Estimates, from a fitted model

# ML-estimated hardness [GPa]; ML-estimated Debye temperature [K]; ML-estimated formation energy [eV/atom]
La2Si5 = 5.5 388 -0.59
Er$_3$Al = 1.81 205 -0.28
Nb$_2$ZrNiRh$_2$Al$_3$ (#38) = 9.1 360 -0.71
Gd$_2$RbCuO$_4$ (#63) = 5.3 317 -2.80
CuAgHgGeSe4 = 1.58 191 -0.26
Ba2CoTaO6 = 11.5 436 -2.87
Zr$_{0.99}$V$_{0.01}$O$_2$ = 11.2 585 -3.81
TiFeP$_5$ = 10.0 689 -0.60
Nb0.29Co2.71 (P63/mmc) = 5.7 439 -0.08
Ag$_3$MoAs$_3$ = 2.57 203 -0.04
Nb$_{0.99}$Rh$_{0.01}$ = 0.99 269 -0.04
HfZr$_2$ = 2.03 249 -0.05
VGaP2 = 6.2 448 -0.59
Mn$_3$Cl$_{0.98}$H$_{0.1}$ = 3.56 325 -0.48
AlCoCrMnPt = 5.4 347 -0.43
TaCO$_3$ = 9.5 406 -2.17
HfNbMoTiPrC$_5$ = 19.2 536 -0.65
Cs2CrTi(VO4)3 (P213) = 5.2 353 -2.55
HN5 = 1.07 244 0.58
LaIn$_6$ = 1.37 188 -0.33
BaZr$_4$Cu$_3$O$_{12}$ = 10.2 520 -2.86
B6Cr5 (Cmmm) = 21.1 918 -0.45
OsCr$_2$S$_4$ = 4.48 336 -0.66
SmSrAgS$_3$ (#62) = 2.24 263 -1.83